# Values estimated by a neural network for possibly hypothetical materials

ML-r2SCAN on a learned potential's paths run on Bi1 Na2 Sb1 Se4 (C2), Naᵢ migration, ion charge: 2, path: the easiest finished: migration energy barrier = 0.34 eV
ML-r2SCAN on a learned potential's paths run on Ag4 Al3 Ca1 Cd1 Sr3 (R3m), Agᵢ migration, path: the easiest finished: migration energy barrier = 0.35 eV
ML-HSE06 on a learned potential's paths run on Ca1 Ga4 O8 Sr1 (P2₁), Caᵢ migration, ion charge: 2, path: the easiest finished: migration energy barrier = 0.71 eV
ML-HSE06 on a learned potential's paths run on Ag1 Co2 Te1 (P3̄m1), migration of the Te vacancy, ion charge: -2, path: the easiest finished: migration energy barrier = 1.12 eV
ML-r2SCAN on a learned potential's paths run on F8 Hg1 Na6 (Fm3̄m), migration of the F vacancy, ion charge: -1, path: the easiest finished: migration energy barrier = 0.65 eV
ML-r2SCAN on a learned potential's paths run on N4 Sr1 Zr3 (Pm3̄m), migration of the N vacancy, path: the easiest finished: migration energy barrier = 2.50 eV
ML-r2SCAN on a learned potential's paths run on O30 Ti19 (P1), migration of the O vacancy, ion charge: -2, path: the easiest finished: migration energy barrier = 1.06 eV
ML-r2SCAN on a learned potential's paths run on C8 Nb1 Ti7 (Fm3̄m), Cᵢ migration, path: the easiest finished: migration energy barrier = 0.50 eV
ML-r2SCAN+rVV10 on a learned potential's paths run on In4Sb3N (P-43m), In migration by the interstitial mechanism, path: the easiest finished: migration energy barrier = 0.73 eV
ML-HSE06 on a learned potential's paths run on LiBaLaTeO6 (C222), Li migration by the vacancy mechanism, charge: 2, path: the easiest finished: migration energy barrier = 1.01 eV
ML-HSE06 on a learned potential's paths run on Nd1 O6 Rh1 Sr3 (R3̄c), migration of the Sr vacancy, ion charge: 2, path: the easiest finished: migration energy barrier = 1.57 eV
ML-HSE06 on a learned potential's paths run on O11 Ru1 Si6 (C2/m), migration of the O vacancy, ion charge: -2, path: the easiest finished: migration energy barrier = 1.31 eV